# Neural-network predictions for known or invented materials (not simulated directly)

- Rb2SiB4O9 [C2]: ML-r2SCAN shifted to the HSE06 gap theoretical maximum power conversion efficiency of a 0.5 μm thick solar cell from direct absorption 0.0 %
- CsCd$_{27}$SnBr$_{48}$F$_3$ [No. 6]: ML-r2SCAN+rVV10 shifted to the HSE06 gap theoretical maximum power conversion efficiency of a 0.5 μm thick solar cell from direct absorption 3.7 %
- CdSe$_2$F$_{10}$ [No. 15]: ML-r2SCAN+rVV10 shifted to the HSE06 gap theoretical maximum power conversion efficiency of a 0.5 μm thick solar cell from direct absorption 0.0 %
- C$_{16}$H$_{15}$NO$_3$S [No. 2]: ML-r2SCAN+rVV10 shifted to the HSE06 gap theoretical maximum power conversion efficiency of a 0.5 μm thick solar cell from direct absorption 0.1 %
- Ba$_8$As$_4$OCl$_2$ [No. 139]: ML-r2SCAN+rVV10 shifted to the HSE06 gap theoretical maximum power conversion efficiency of a 0.5 μm thick solar cell from direct absorption 30.6 %
- NaY$_2$O$_4$ [No. 12]: ML-r2SCAN+U shifted to the HSE06 gap theoretical maximum power conversion efficiency of a 0.5 μm thick solar cell from direct absorption 0.1 %
- MgAs [No. 61]: ML-r2SCAN shifted to the HSE06 gap theoretical maximum power conversion efficiency of a 0.5 μm thick solar cell from direct absorption 22.7 %
- Ac2La4Ni3O12 [Fmm2]: ML-r2SCAN shifted to the HSE06 gap theoretical maximum power conversion efficiency of a 0.5 μm thick solar cell from direct absorption 0.0 %
- Sr$_2$ZnPbO$_2$Se$_2$ [No. 156]: ML-r2SCAN shifted to the HSE06 gap theoretical maximum power conversion efficiency of a 0.5 μm thick solar cell from direct absorption 3.7 %
- Mn$_3$Pd$_2$Nb(PO$_4$)$_6$ [No. 1]: ML-r2SCAN+U shifted to the HSE06 gap theoretical maximum power conversion efficiency of a 0.5 μm thick solar cell from direct absorption 18.8 %
- Ra$_4$Ni$_2$Sc$_2$O$_9$ [No. 69]: ML-r2SCAN shifted to the HSE06 gap theoretical maximum power conversion efficiency of a 0.5 μm thick solar cell from direct absorption 1.4 %
- La2(SeO4)3 [C2/c]: ML-r2SCAN shifted to the HSE06 gap theoretical maximum power conversion efficiency of a 0.5 μm thick solar cell from direct absorption 0.1 %
- RhBO$_3$ [No. 62]: ML-r2SCAN+rVV10 shifted to the HSE06 gap theoretical maximum power conversion efficiency of a 0.5 μm thick solar cell from direct absorption 3.9 %
- Ge$_7$H$_6$Cl$_6$O$_6$ [No. 2]: ML-r2SCAN+rVV10 shifted to the HSE06 gap theoretical maximum power conversion efficiency of a 0.5 μm thick solar cell from direct absorption 0.0 %
- TeZrO$_4$ [No. 1]: ML-r2SCAN+U shifted to the HSE06 gap theoretical maximum power conversion efficiency of a 0.5 μm thick solar cell from direct absorption 0.0 %
- Sr3Sc2UO9 [P-3m1]: ML-r2SCAN shifted to the HSE06 gap theoretical maximum power conversion efficiency of a 0.5 μm thick solar cell from direct absorption 0.0 %
- Rb$_2$NpSbS$_4$ [No. 10]: ML-r2SCAN+rVV10 shifted to the HSE06 gap theoretical maximum power conversion efficiency of a 0.5 μm thick solar cell from direct absorption 21.1 %
- KNb2AuTc4O16 [P1]: ML-r2SCAN shifted to the HSE06 gap theoretical maximum power conversion efficiency of a 0.5 μm thick solar cell from direct absorption 26.4 %
- C$_{16}$H$_{24}$CaN$_2$O$_8$ [No. 2]: ML-r2SCAN+rVV10 shifted to the HSE06 gap theoretical maximum power conversion efficiency of a 0.5 μm thick solar cell from direct absorption 0.0 %
- Rb$_2$NaSrCl$_5$ [No. 36]: ML-r2SCAN+rVV10 shifted to the HSE06 gap theoretical maximum power conversion efficiency of a 0.5 μm thick solar cell from direct absorption 0.0 %
- Tl2BeBr4 [P21/m]: ML-r2SCAN+rVV10 shifted to the HSE06 gap theoretical maximum power conversion efficiency of a 0.5 μm thick solar cell from direct absorption 0.1 %
- KVBr$_6$ [No. 12]: ML-r2SCAN+rVV10 shifted to the HSE06 gap theoretical maximum power conversion efficiency of a 0.5 μm thick solar cell from direct absorption 29.3 %
- Zn$_2$GaTaN$_4$ [No. 31]: ML-r2SCAN shifted to the HSE06 gap theoretical maximum power conversion efficiency of a 0.5 μm thick solar cell from direct absorption 0.0 %
- Sb$_3$As$_4$P$_3$Se$_{12}$ [No. 71]: ML-r2SCAN+rVV10 shifted to the HSE06 gap theoretical maximum power conversion efficiency of a 0.5 μm thick solar cell from direct absorption 21.8 %